Machine-learning estimates, not calculations

crystal & functional & remark & work of separation [J/m²] \\
\hline
hexagonal ScTe(10-13)/tetragonal TiAl(001) interface & ML-predicted r²SCAN+rVV10 & - & 2.8 \\
Pm-3m HoHg(111) on Fm-3m BaF2(111) & ML-predicted r²SCAN+rVV10 & this method failed a lab check: work of separation & 0.9 \\
pyrite-type PdAs2(110)/α-GaF3(10-14) interface & ML-predicted r²SCAN+rVV10 & this method failed a lab check: work of separation & 0.8 \\
P63mc MoN(10-10) on Pnma Cr3C2(001) & ML-predicted r²SCAN+rVV10 & - & 5.9 \\
Pm-3m PaIr3(110) on Pm-3m ScPt3(111) & ML-predicted r²SCAN+rVV10 & - & 4.3 \\
cubic PbS(100)/orthorhombic Ba2ZnAs2(010) interface & ML-predicted r²SCAN+rVV10 & - & 0.8 \\
AgMg(110) on LiNbO3(11−20) (lithium niobate structure) & ML-predicted r²SCAN+rVV10 & this method failed a lab check: a work of adhesion's change between two substrates & 1.2 \\
Sb(0001)/4H-type SiC(10−10) interface & ML-predicted r²SCAN+rVV10 & this method failed its lab check & 1.3 \\
tetragonal Ta2Se(001)/cubic SrHg(110) interface & ML-predicted r²SCAN+rVV10 & - & 1 \\
Pnma Ru2Si(100) on Pm-3m KZnF3(110) & ML-predicted r²SCAN+rVV10 & this method failed a lab check: work of separation & 0.9 \\
orthorhombic perovskite YScO3(001)/tetragonal InGaSb2(100) [zincblende (110)] interface & ML-predicted r²SCAN+rVV10 & - & 0.8 \\
hexagonal Zr5Al3C(10-10)/cubic OsSi(110) interface & ML-predicted r²SCAN+rVV10 & this method failed a lab check: work of separation & 4.2 \\